Approximate values from a learned model for materials that may not exist.

We ran ML-DFT-r2SCAN on Cs3B6H12S4Br (P63mc) and found that its αe is 7.0.

We ran ML-r²SCAN+rVV10 and r²SCAN on TiSnO3 (No. 11) and found that its αe is 4.1.

When CrNbO4 (chromium niobate) (No. 13) is calculated with ML-DFT-r2SCAN, the αe is 2.03.

We ran ML-DFT-r2SCAN on ordered Fr2Ta0.5Nb0.5OF5 (No. 99) and found that its αe is 20.2.

When SbPS6F6 (No. 161) is calculated with ML-DFT-r2SCAN, the αe is 3.7.

We ran ML-DFT-r2SCAN on RbIO2F2 (rubidium difluoroiodate) (No. 29) and found that its αe is 6.8.

We ran ML-r²SCAN+rVV10 and r²SCAN on ordered GeBBr0.75Cl0.25N2 (No. 143) and found that its αe is 1.29.

We ran ML-DFT-r2SCAN on Mg2NbAlN4 (No. 67) and found that its αe is 1.08.

We ran ML-DFT-r2SCAN on Hg4PdO6 (No. 167) and found that its αe is 1.39.

When LaGaTeO6 (No. 4) is calculated with ML-DFT-r2SCAN, the αe is 2.22.

We ran ML-r²SCAN+rVV10 and r²SCAN on Na2SnRh2S6 (No. 147) and found that its αe is 0.97.

When Ca4PdO6 (No. 167) is calculated with ML-DFT-r2SCAN, the αe is 4.0.

We ran ML-DFT-r2SCAN on CaFeAl3O7 (No. 35) and found that its αe is 13.3.

We ran ML-DFT-r2SCAN on RbAcY4Mo2O13 (No. 63) and found that its αe is 4.8.

When Ca(H2PO2)2 (calcium hypophosphite) (No. 15) is calculated with ML-r²SCAN+rVV10 and r²SCAN, the αe is 4.8.

When SrYSi5SeN7O4 (P1) is calculated with ML-DFT-r2SCAN, the αe is 5.3.

When Tl2SeS2 (No. 36) is calculated with ML-r²SCAN+rVV10 and r²SCAN, the αe is 1.17.

When KSmP2S6 (No. 4) is calculated with ML-DFT-r2SCAN, the αe is 2.89.

We ran ML-DFT-r2SCAN on ordered Hf0.25Zr0.75SnS4 (No. 166) and found that its αe is 1.11.

When Mg6CaZnO8 (No. 123) is calculated with ML-DFT-r2SCAN, the αe is 1.94.

We ran ML-DFT-r2SCAN on Sr(OH)Cl (strontium hydroxychloride) (No. 62) and found that its αe is 2.98.

When spinel Sc2ZnSe4 is calculated with ML-r²SCAN+rVV10 and r²SCAN, the αe is 0.62.

We ran ML-DFT-r2SCAN on CaAl2O4 (monocalcium aluminate) (No. 2) and found that its αe is 2.41.

We ran ML-r²SCAN+rVV10 and r²SCAN on RbErZnSe3 (No. 147) and found that its αe is 2.00.